Estimates for ideal, clean interfaces

formula & theory & remark & result \\
\hline
Zr(0001) bonded to Ni₂Si(101) & surrogate r2SCAN+rVV10 & this method has passed no lab check, and failed one on pairs that react & ideal work of separation (W_sep) 4.35 J/m² \\
Na(110)/LuMg(110) & surrogate r2SCAN+rVV10 & - & separation work 0.95 J/m² \\
bcc W(110)/CsH(100) & surrogate r2SCAN+rVV10 & this method failed a lab check: work of separation & separation work 0.98 J/m² \\
Im-3m V(111) on Fd-3m HfMo2(111) & surrogate r2SCAN+rVV10 & - & separation work 5.58 J/m² \\
NbGa₃(001)/BaCO₃(101) & surrogate r2SCAN+rVV10 & this method failed a lab check: work of separation & separation work 0.6 J/m² \\
Pt₃Ge(101)/VB₂(10-11) & surrogate r2SCAN+rVV10 & - & separation work 3.02 J/m² \\
Ta₂C(0001)/CdGeAs₂(110) & surrogate r2SCAN+rVV10 & this method failed a lab check: work of separation & separation work 3.14 J/m² \\
Ru(10-11)/Cu(111) & surrogate r2SCAN+rVV10 & - & separation work 3.98 J/m² \\
PtGe(001)/GdTaO₄(001) & surrogate r2SCAN+rVV10 & this method failed a lab check: work of separation & separation work 0.91 J/m² \\
Ni₃Ge(100)/CaTi₂O₄(001) & surrogate r2SCAN+rVV10 & - & separation work 2.64 J/m² \\
SrS₂(001)/MnO(100) & surrogate r2SCAN+rVV10 & - & separation work 0.74 J/m² \\
La₂BiO₂(103)/Co₂MnGa(110) & surrogate r2SCAN+rVV10 & - & separation work 1.72 J/m² \\
Sc₂C(0001)/AgInS₂(101) & surrogate r2SCAN+rVV10 & this method failed a lab check: work of separation & separation work 2.92 J/m² \\
Pd(110)/BiOCl(001) & surrogate r2SCAN+rVV10 & this method failed a lab check: work of separation & separation work 0.82 J/m² \\
Cmcm ScGe(010) on P6/mmm Li3N(10-10) & surrogate r2SCAN+rVV10 & this method failed a lab check: work of separation & separation work 1.74 J/m² \\
VRh₃(110)/LaSn₃(110) & surrogate r2SCAN+rVV10 & - & separation work 3.56 J/m² \\